Surrogate-model predictions for possibly hypothetical materials (not first-principles results)

crystal  space group  functional  remark  predicted band gap [eV]
SmRhTeO6  P3  ML-r²SCAN  4f levels left out  2.3